Rough figures, taken from calculations and perturbed at random

crystal  space group  case  functional  remark  result
alpha-Al2O3  -  carbon–fluorine complex (C_O–F_O)  approximate hybrid DFT (HSE06)  C_O–F_O(+4) may not be converged  (4+/3+) charge transition level above the VBM 1.74 eV
4H-SiC  P63mc  As on Si's site next to a vacancy of Si  approximate hybrid DFT (HSE06)  As_Si–v_Si can rearrange into a lower defect  (-/2-) charge transition level above the VBM 2.57 eV
baddeleyite-type HfO2  -  aluminum–indium complex (Al_Hf–In_Hf)  approximate hybrid DFT (HSE06)  the host may rearrange around Al_Hf–In_Hf(+1); a lower state of Al_Hf–In_Hf(+1) may be missing; the host may rearrange around Al_Hf–In_Hf(0)  (+/0) charge transition level above the VBM 0.6 eV
HfZrO4  Pc  Ga on Hf's site next to Ta on Hf's site, an ordered alloy  approximate hybrid DFT (HSE06)  some electrons of Ga_Hf–Ta_Hf(-4) may be the host's own; some electrons of Ga_Hf–Ta_Hf(-5) may be the host's own; Ga_Hf–Ta_Hf(-5) may not be converged; the host may rearrange around Ga_Hf–Ta_Hf(-5); the host may rearrange around Ga_Hf–Ta_Hf(-4)  (4-/5-) charge transition level above the VBM 5.94 eV
monoclinic ZrO2  P21/c  C on O's site next to Mg on Zr's site  approximate hybrid DFT (HSE06)  -  (0/2-) charge transition level above the VBM 3.85 eV
α-quartz SiO2  P3221  S on O's site next to Zr on Si's site  approximate hybrid DFT (HSE06)  -  (0/-) charge transition level above the VBM 7.02 eV